Q: What does ML-r2SCAN with HSE06's shift give for a-Si58Te42 (remark: a learned potential made the glass; this method failed a lab check)?
A: The estimated band gap energy by the Tauc method is 1.07 eV.

Q: What does ML-r2SCAN with HSE06's shift give for amorphous Bi54Ta29Hf14Sr3 oxide (remark: a learned potential made the glass; this method failed a lab check)?
A: The estimated band gap energy by the Tauc method is 3.76 eV.

Task: estimate the ML-r2SCAN with HSE06's shift result for amorphous Ga39Ge19Sb16Te26 (remark: a learned potential made the glass; this method failed a lab check).
Answer: estimated band gap energy by the Tauc method 0.52 eV

Q: What does ML-r2SCAN with HSE06's shift give for amorphous As66Sn5Te29 (remark: a learned potential made the glass; this method failed a lab check)?
A: The estimated band gap energy by the Tauc method is 0.54 eV.